Estimated by a model fitted to DFT

Crystal; Case; Theory; Remark; Result
monoclinic HfO2; La at a site normally held by Hf and substitutional Te on the O site on neighbouring sites; ML-predicted HSE06; shallow levels aren't counted; ε(+7/+5) above the valence band maximum 0.39 eV
4H-SiC; S-on-Si substitution with an interstitial O atom as its nearest neighbour; surrogate HSE06; -; stabilization energy of the pair in S_Si(+2) + O_i(0) → S_Si–O_i(+2) 0.56 eV